Crystal; Space group; Method; Formation energy per atom [eV/atom]
Hf12Sn2RuTaO32; I-42m; ML-r2SCAN; -3.34
K2GeSi6O15; P-1; ML-r2SCAN; -2.80